Surrogate-model predictions

4H-silicon carbide, (Ni_Si–Ge_C) defect complex
functional: surrogate HSE
remark: shallow levels aren't counted
trap level Et − Ev (-1/-2): 2.43 eV

baddeleyite-type hafnia, (Fe_i–Y_Hf) defect complex
functional: ML-predicted HSE
remark: shallow levels aren't counted
acceptor ionization energy (0/-1): 3.88 eV

monoclinic ZrO2 in P21/c, Be on Zr's site next to Cl on O's site
functional: estimated HSE
remark: shallow levels aren't counted
trap level Et − Ev (+1/-1): 1.32 eV

theta-aluminum oxide in C2/m, (F_i–Y_Al) defect complex
functional: ML-HSE
remark: shallow levels aren't counted
trap level Et − Ev (+1/0): 0.59 eV

zinc-blende aluminum arsenide, (Ta_Al–F_As) defect complex
functional: ML-HSE
remark: shallow levels aren't counted
trap level Et − Ev (-1/-2): 1.95 eV

ordered Hf0.5Zr0.5O2 in Pc, (Mg_Zr–La_Hf) defect complex, alloy with ordered site occupancy
functional: ML-predicted HSE
remark: shallow levels aren't counted
trap level Et − Ev (+2/+1): 0.43 eV